Learned estimates of DFT results.

Fm-3m CaF2(111) on F-43m CdS(100) / ML-r2SCAN+rVV10 with HSE06 band edges / valence band offset ΔE$_v$ (positive if lower in CdS) -3.93 eV
SnPtY in P$\bar{6}$2m / ML-r2SCAN / formation enthalpy -1.17 eV/atom
bilayer VAgSb2Se6 / ML-r2SCAN+rVV10 (remark: this method failed a lab check) / work of separation W$_{sep}$ 0.343 J m-2
hexagonal GaN(0001)A/monoclinic Ga$_2$O$_3$(100) stack / ML-r2SCAN+rVV10 with HSE06 band edges / valence band offset ΔE$_v$ (positive if lower in Ga$_2$O$_3$) 1.16 eV
Bi$_3$TeO$_9$B in P6$_3$, point defect C$_{O}$ / ML-DD-RSH-CAM (remark: further charges may be stable) / (0/−) defect level above the top of the valence band 2.87 eV
(102)-oriented Sc$_2$AcTmO$_6$ surface in Pmc2$_1$ / ML-r2SCAN / surface energy σ 1.39 J m-2
(113)-oriented BiLu$_3$SbSe surface in P$\bar{4}$m2 / ML-r2SCAN / surface energy σ 0.62 J m-2
Au$_2$SnCu$_{11}$O$_{11}$ in Pmma / ML-r2SCAN / estimated E$_g$ 0.00 eV
amorphous Co46Al29Ca13Ti12 oxide / ML-r2SCAN+rVV10 (remark: a learned potential made the glass) / E$_{form}$ -2.62 eV/atom
Ta$_4$SiC$_2$P in P$\bar{6}$m2 / ML-r2SCAN / estimated E$_g$ 0.00 eV
Mo host with La solute at T = 700 K / ML-r2SCAN / free energy of solute segregation to grain boundaries -2.15 eV
melt-quenched amorphous Sr$_{0.47}$Si$_{0.43}$Al$_{0.1}$O$_{1.48}$ / ML-r2SCAN (remark: a learned potential made the glass) / static dielectric constant 9.2
Ni$_3$Ge(100) on a CuScS$_2$(11$\bar{2}$0) substrate / ML-r2SCAN+rVV10 (remark: this method failed a lab check) / W$_{sep}$ 2.46 J m-2
PdPt on amorphous SiO2 / ML-r2SCAN (remark: a learned potential made the glass) / unrelaxed work of adhesion 0.39 J m-2
(112)-oriented Rh$_5$ZrGe surface in P4/mmm / ML-r2SCAN / surface energy σ 2.04 J m-2
RhHf4As2Te4 in P2/m / ML-r2SCAN / estimated E$_g$ 0.00 eV